Properties predicted by machine learning for possibly hypothetical materials (not first-principles results):

At the ML-r²SCAN level, Sc in Pd at 450 K shows a free energy of segregation to grain boundaries of -0.10 eV.
At the ML-r²SCAN level, V2Zn6Co24Si3Rh6 (space group P-3m1, No. 164) shows a mean linear thermal expansion at 300 K of 10.8 ppm/K.
According to an ML model of a dielectric-dependent hybrid + spin-orbit coupling, the interface of lead titanate with PbGe0.75Hf0.25O3, coherently strained to (001)-oriented SrTiO3 (remark: this method failed a lab check) has a hole barrier from the first layer into the second of 0.34 eV.
At the ML-r2SCAN+rVV10 level, monolayer SnSe2 on Ir(111) shows a unrelaxed work of separation of 2.80 J/m².
According to ML-r2SCAN+rVV10, Na2SrGe2Te4 (space group R-3m, No. 166) has a bulk modulus of 36.1 GPa.
According to ML-r2SCAN+rVV10 with HSE06 band edges, the Cu3Au(111)/1L zirconium nitride chloride contact (remark: this method failed a lab check) has an electron barrier of 0.23 eV.
According to ML-r²SCAN, the (110) Rh3NTe surface (space group Pm-3m, No. 221) has a surface energy of 0.75 J/m².
According to ML-r2SCAN with hybrid band edges, an amorphous TbGaO3/4H-SiC gate stack (remark: a learned potential made the glass; this method failed a lab check; 4f levels left out) has an electron barrier of -0.31 eV.
At the ML-r²SCAN level, Mo in dilute solid solution in face-centered cubic Zn shows a heat of solution from its element of 1.16 eV.
At the ML-r2SCAN+rVV10 level, TaSbO4 (space group Pna21) shows a predicted band gap of 3.36 eV.
At the ML-r2SCAN+rVV10 level, Al4Be4(BO4)[B3O8(OH)2](OH)6 (space group P-43n, No. 218) shows a bulk modulus of 119 GPa.
At the ML-HSEsol level, Tl24Hg7BeBr40 (space group I-4m2, No. 119) shows a predicted band gap of 2.72 eV.